Task: estimate the ML-r2SCAN+rVV10 with HSE06 band edges result for spinel ZnCr₂O₄(100) on top of cubic Ge(111).
Answer: valence offset (film less substrate) -2.21 eV

Task: estimate the ML-r2SCAN+rVV10 with HSE06 band edges result for monoclinic La₂Si₂O₇(011) on top of rhombohedral KSmS₂(101̄4) (remark: 4f levels left out).
Answer: valence offset (film less substrate) -1.75 eV

Task: estimate the ML-r2SCAN+rVV10 with HSE06 band edges result for tetragonal BiOBr(001) on top of PbFCl-type LaSF(001).
Answer: valence offset (film less substrate) -1.12 eV

Task: estimate the ML-r2SCAN+rVV10 with HSE06 band edges result for orthorhombic CaCl₂(100) on top of tetragonal Ga₂AsP(100) [zincblende (110)].
Answer: valence offset (film less substrate) -3.35 eV

Task: estimate the ML-r2SCAN+rVV10 with HSE06 band edges result for wurtzite-stannite Cu₂CdSiS₄(010) on top of orthorhombic BaMgF₄(010).
Answer: valence offset (film less substrate) 4.55 eV

Task: estimate the ML-r2SCAN+rVV10 with HSE06 band edges result for R-3m NaYS2(10-14) on Pnma CaZrO3(001).
Answer: valence offset (film less substrate) 1.52 eV

Task: estimate the ML-r2SCAN+rVV10 with HSE06 band edges result for cubic ZrO₂(110) on top of orthorhombic SiS₂(010).
Answer: valence offset (film less substrate) 0.71 eV

Task: estimate the ML-r2SCAN+rVV10 with HSE06 band edges result for R-3m RbHoO2(0001) on R-3c IrF3(01-12) (remark: 4f levels left out).
Answer: valence offset (film less substrate) 1.25 eV

Task: estimate the ML-r2SCAN+rVV10 with HSE06 band edges result for Fm-3m Cs2PbCl6(110) on P4mm BaTiO3(110).
Answer: valence offset (film less substrate) -1.53 eV

Q: What does ML-r2SCAN+rVV10 with HSE06 band edges give for F-43m ZnTe(110) on P63/mmc Na3P(10-10)?
A: The valence offset (film less substrate) is -0.57 eV.

Q: What does ML-r2SCAN+rVV10 with HSE06 band edges give for trigonal SrMg₂Sb₂(101̄1) on top of cubic Si(111), coincidence cell 3?
A: The valence offset (film less substrate) is -0.12 eV.

Task: estimate the ML-r2SCAN+rVV10 with HSE06 band edges result for cubic perovskite KTaO₃(100) on top of rhombohedral RhF₃(011̄2).
Answer: valence offset (film less substrate) -0.01 eV

Task: estimate the ML-r2SCAN+rVV10 with HSE06 band edges result for tetragonal AgLaOS(001) on top of B1 HoN(100) (remark: 4f levels left out).
Answer: valence offset (film less substrate) -0.59 eV

Q: What does ML-r2SCAN+rVV10 with HSE06 band edges give for B3 AlSb(111)B on top of rhombohedral Al₂O₃(112̄3), coincidence cell 3?
A: The valence offset (film less substrate) is 3.89 eV.

Task: estimate the ML-r2SCAN+rVV10 with HSE06 band edges result for cubic Rb₂Se(111) on top of cubic BeSe(110).
Answer: valence offset (film less substrate) 2.43 eV

Task: estimate the ML-r2SCAN+rVV10 with HSE06 band edges result for F-43m ZnS(110) on F-43m InP(110).
Answer: valence offset (film less substrate) -0.92 eV

Q: What does ML-r2SCAN+rVV10 with HSE06 band edges give for cubic GaSb(110) on top of tetragonal AgAlSe₂(101)?
A: The valence offset (film less substrate) is 1.36 eV.

Q: What does ML-r2SCAN+rVV10 with HSE06 band edges give for olivine-type BeAl₂O₄(010) on top of NaCl-type KH(100)?
A: The valence offset (film less substrate) is -2.15 eV.

Task: estimate the ML-r2SCAN+rVV10 with HSE06 band edges result for P-1 CaGe2O5(10-1) on Fm-3m SrF2(111), fit 2.
Answer: valence offset (film less substrate) 2.19 eV

Task: estimate the ML-r2SCAN+rVV10 with HSE06 band edges result for t-ZrO₂(001) on top of hexagonal InN(112̄0).
Answer: valence offset (film less substrate) -2.06 eV

Task: estimate the ML-r2SCAN+rVV10 with HSE06 band edges result for trigonal Te(101̄0) on top of layered hexagonal MgMoN₂(101̄2).
Answer: valence offset (film less substrate) -0.07 eV

Task: estimate the ML-r2SCAN+rVV10 with HSE06 band edges result for monoclinic HfSe₃(101) on top of orthorhombic Sr₂SnS₄(010).
Answer: valence offset (film less substrate) 0.82 eV

Task: estimate the ML-r2SCAN+rVV10 with HSE06 band edges result for cubic CsCl(100) on top of rhombohedral La₄Ti₃O₁₂(101̄4).
Answer: valence offset (film less substrate) -1.28 eV

Task: estimate the ML-r2SCAN+rVV10 with HSE06 band edges result for orthorhombic Si₂CN₄(100) on top of rhombohedral TlSbTe₂(101̄4).
Answer: valence offset (film less substrate) -2.26 eV